# Estimates from a network trained on simulations for materials that may not exist

ML-r2SCAN gives monoclinic lithium silver neptunium sulfide Li$_3$AgNp$_2$S$_6$ (C2/m) (temperature: 300) a direction-averaged phonon thermal conductivity of the isotopically pure crystal at 300 K from the Boltzmann transport equation with r2SCAN of 1.06 W/mK. ML-r2SCAN+rVV10 gives Ti2Se5 (I212121) (temperature: 300) a direction-averaged phonon thermal conductivity of the isotopically pure crystal at 300 K from the Boltzmann transport equation with r2SCAN of 2.70 W/mK. ML-r2SCAN+rVV10 gives tetragonal FeGeNa$_2$S$_4$ (I$\bar{4}$) (temperature: 300) a direction-averaged phonon thermal conductivity of the isotopically pure crystal at 300 K from the Boltzmann transport equation with r2SCAN of 1.46 W/mK. ML-r2SCAN gives monoclinic barium strontium nickel oxide BaSrNiO$_3$ (C2/m) (for T = 300 K) a lattice thermal conductivity κ$_{pure}$ of isotopically pure material of 4.1 W/mK. ML-r2SCAN gives Sc8OsV7O32 (C2) (temperature: 300) a direction-averaged phonon thermal conductivity of the isotopically pure crystal at 300 K from the Boltzmann transport equation with r2SCAN of 2.70 W/mK. ML-r2SCAN+rVV10 predicts that tetragonal Ga$_4$GeS$_3$Se (I4$_1$/amd) (temperature: 300) has a direction-averaged phonon thermal conductivity of the isotopically pure crystal at 300 K from the Boltzmann transport equation with r2SCAN of 8.9 W/mK. ML-r2SCAN predicts that tetragonal copper indium scandium sulfide Cu$_2$InScS$_4$ (I$\bar{4}$) (for T = 300 K) has a lattice thermal conductivity κ$_{pure}$ of isotopically pure material of 3.3 W/mK. ML-r2SCAN gives tetragonal yttrium copper oxide Y$_2$CuO$_4$ (I4/mmm) (for T = 300 K) a lattice thermal conductivity κ$_{pure}$ of isotopically pure material of 8.2 W/mK. ML-r2SCAN+rVV10 predicts that tetragonal rubidium zirconium selenide RbZrSe$_4$ (P4/nbm) (for T = 300 K) has a lattice thermal conductivity κ$_{pure}$ of isotopically pure material of 1.21 W/mK. ML-r2SCAN predicts that (H3O)2FrAlF6 (Pa-3) (at 300 K) has a lattice thermal conductivity κ$_{pure}$ of isotopically pure material of 1.26 W/mK. ML-r2SCAN gives orthorhombic lithium manganese chloride Li$_2$MnCl$_4$ (Imma) a direction-averaged phonon thermal conductivity of the isotopically pure crystal at 300 K from the Boltzmann transport equation with r2SCAN of 2.04 W/mK. ML-r2SCAN+rVV10 predicts that trigonal Br$_6$Ge$_2$Sn (P$\bar{3}$1m) (for T = 300 K) has a lattice thermal conductivity κ$_{pure}$ of isotopically pure material of 0.72 W/mK. ML-r2SCAN gives monoclinic barium thulium tantalum oxide Ba$_2$TmTaO$_6$ (C2/m) (for T = 300 K) a lattice thermal conductivity κ$_{pure}$ of isotopically pure material of 2.46 W/mK. ML-r2SCAN+rVV10 gives triclinic BiGe$_2$S$_{14}$Sb$_7$ (P$\bar{1}$) (for T = 300 K) a lattice thermal conductivity κ$_{pure}$ of isotopically pure material of 0.96 W/mK. ML-r2SCAN predicts that monoclinic Ba$_2$Co$_3$CuS$_8$Sn$_2$ (Pc) (for T = 300 K) has a lattice thermal conductivity κ$_{pure}$ of isotopically pure material of 0.68 W/mK. ML-r2SCAN predicts that Cs2Ni3Se4 (Fmmm) has a direction-averaged phonon thermal conductivity of the isotopically pure crystal at 300 K from the Boltzmann transport equation with r2SCAN of 2.20 W/mK. ML-r2SCAN+rVV10 gives orthorhombic AsS$_2$ (Ibam) a direction-averaged phonon thermal conductivity of the isotopically pure crystal at 300 K from the Boltzmann transport equation with r2SCAN of 1.58 W/mK. ML-r2SCAN+rVV10 predicts that hexagonal MgSSe$_2$Zn$_2$ (P6$_3$/mmc) has a direction-averaged phonon thermal conductivity of the isotopically pure crystal at 300 K from the Boltzmann transport equation with r2SCAN of 6.8 W/mK. ML-r2SCAN+U gives RbK5F6 (C2/m) (at 300 K) a lattice thermal conductivity κ$_{pure}$ of isotopically pure material of 2.14 W/mK. ML-r2SCAN gives orthorhombic B$_3$Li$_2$Na$_3$O$_{13}$Zr$_3$ (Pnma) (for T = 300 K) a lattice thermal conductivity κ$_{pure}$ of isotopically pure material of 2.07 W/mK. ML-r2SCAN+U predicts that NiCoO3 (R-3) (at 300 K) has a lattice thermal conductivity κ$_{pure}$ of isotopically pure material of 31.7 W/mK. ML-r2SCAN+rVV10 predicts that Ba2SnS4 (Cmmm) (at 300 K) has a lattice thermal conductivity κ$_{pure}$ of isotopically pure material of 2.53 W/mK. ML-r2SCAN+rVV10 predicts that monoclinic Br$_2$Cd$_4$PSb (Pc) (for T = 300 K) has a lattice thermal conductivity κ$_{pure}$ of isotopically pure material of 0.43 W/mK. ML-r2SCAN predicts that NaBa3SrSiS4 (I-4) has a direction-averaged phonon thermal conductivity of the isotopically pure crystal at 300 K from the Boltzmann transport equation with r2SCAN of 1.84 W/mK.